Surrogate-model predictions

[ML-estimated HSE06] diamond-cubic Ge, first-neighbour pair formed by a single Sn atom replacing Ge and Si occupying one Ge site: binding energy when E_F lies at the conduction band's bottom = 0.01 eV
[ML-estimated HSE06] Hf0.5Zr0.5O2 in hafnia's polar orthorhombic form, with Hf and Zr in alternate (001) planes, substitutional As on the Hf sublattice next to interstitial H: fixed-charge binding energy (q = 0) = 0.78 eV
[surrogate HSE06] β-Si3N4, complex of one Zn atom in place of a host Si atom and Ta on the Si sublattice at nearest-neighbour separation: binding energy (positive if they attract) (Ta_Si(+1) + Zn_Si(0) → Ta_Si–Zn_Si(+1)) = 0.49 eV
[ML-HSE06] 2H-AlN, Co_i interstitial beside substitutional Na on the Al sublattice: binding energy associated with Na_Al(-1) + Co_i(+1) → Na_Al–Co_i(0) = 2.68 eV
[surrogate HSE06] tetragonal SrTiO3, Cd on Sr's site next to interstitial F: binding energy of the neutral pair = 0.13 eV
[estimated HSE06] rutile SnO2, Mo_Sn-Li_i complex: binding energy evaluated at the valence band's top = -0.62 eV
[estimated HSE06] monoclinic ZrO2, As_Zr-I_O pair: binding energy associated with As_Zr(-1) + I_O(+1) → As_Zr–I_O(0) = 1.2 eV
[surrogate HSE06] diamond, 1NN complex of one Co atom in an interstitial position with Be on the C sublattice: complex binding energy for total charge 0 = 2.93 eV
[surrogate HSE06] m-HfO2, complex of a Ba atom occupying a Hf site and substitutional La on the Hf sublattice: fixed-charge binding energy for Ba_Hf(+1) + La_Hf(0) → Ba_Hf–La_Hf(+1) = 0.46 eV
[surrogate HSE06] bixbyite In2O3 (space group Ia-3), La at an In site paired with a P_In substitution: neutral complex dissociation energy = 0.53 eV
[ML-predicted HSE06] diamond cubic Si (space group Fd-3m), Pt on the Si site beside a Pd_Si substitution: binding energy when E_F lies at the conduction band's bottom = 1.02 eV
[surrogate HSE06] bulk hexagonal BN, Hf_B substitutional defect in the first coordination shell of an extra Na atom between lattice sites: binding energy (positive if they attract) (Hf_B(-1) + Na_i(+1) → Hf_B–Na_i(0)) = 2.42 eV
[surrogate HSE06] rutile TiO2, Cr_i-Cu_i complex: neutral binding energy = 0.41 eV
[estimated HSE06] alpha-Al2O3 (space group R-3c), Be_Al-Cr_i complex: pair binding energy (Be_Al(-1) + Cr_i(+3) → Be_Al–Cr_i(+2)) = 2.43 eV
[ML-predicted HSE06] HfSiO4 (space group I41/amd), nearest-neighbor pair of a Nb_Hf substitution and Ge on the Hf site: reaction energy gain for Ge_Hf(-2) + Nb_Hf(-1) → Ge_Hf–Nb_Hf(-3) = -0.27 eV
[ML-HSE06] 3C-SiC (space group F-43m), interstitial K next to interstitial O: charge-conserving binding energy for K_i(+1) + O_i(0) → K_i–O_i(+1) = 0.58 eV
[ML-estimated HSE06] α-quartz SiO2, nearest-neighbour pair of a single Be atom replacing Si and Mg at a site normally held by Si: fixed-charge binding energy for Be_Si(0) + Mg_Si(0) → Be_Si–Mg_Si(0) = 3 eV
[ML-HSE06] crystalline InGaZnO4, with Ga and Zn ordered in rows, first-neighbour pair formed by substitutional La on the Ga site and Sn at a site normally held by Ga: binding energy at E_F = the conduction band's bottom = 0.04 eV
[estimated HSE06] cubic Y2O3, Ga_Y substitution beside aluminum replacing an yttrium atom: binding energy at E_F = the conduction band's bottom = 0.15 eV
[surrogate HSE06] wurtzite GaN, complex of the K interstitial and Mn substituting for Ga at nearest-neighbour separation: binding energy of the complex formed via Mn_Ga(0) + K_i(+1) → Mn_Ga–K_i(+1) = 0.31 eV
[ML-HSE06] zinc-blende SiGe, nearest-neighbour configuration of O occupying one Ge site and an interstitial Ni atom, an ordered alloy: binding energy (positive if they attract) (between neutral defects) = 0.98 eV
[surrogate HSE06] β-Ga2O3, complex of the In_Ga substitutional defect and the Ni interstitial at nearest-neighbour separation: binding energy of the complex formed via In_Ga(0) + Ni_i(0) → In_Ga–Ni_i(0) = 0.13 eV
[ML-HSE06] zinc-blende AlAs (space group F-43m), Sn on Al's site next to a vacancy of Al: binding energy (positive if they attract) (Sn_Al(+1) + v_Al(-1) → Sn_Al–v_Al(0)) = 0.6 eV
[ML-predicted HSE06] wurtzite ZnO, 1NN complex of Li occupying one Zn site with an extra Mn atom between lattice sites: binding energy (positive if they attract) (between neutral defects) = 3.15 eV
[estimated HSE06] 2H-MoS2, Hf on Mo's site next to Ti on Mo's site: binding energy (positive if they attract) (Hf_Mo(0) + Ti_Mo(0) → Hf_Mo–Ti_Mo(0)) = 0.17 eV
[estimated HSE06] A-type La2O3, F replacing an O atom beside Ag on the La site: binding energy (positive if they attract) (Fermi level at the conduction band's bottom) = 0.52 eV
[ML-HSE06] zinc-blende ZnS (space group F-43m), Ag on Zn's site next to Ca on Zn's site: binding energy (positive if they attract) (Ag_Zn(+1) + Ca_Zn(0) → Ag_Zn–Ca_Zn(+1)) = 0.11 eV
[ML-predicted HSE06] Si2N2O (space group Cmc21), complex of substitutional arsenic on the nitrogen sublattice and a nitrogen vacancy: binding energy (positive if they attract) (between neutral defects) = 0.96 eV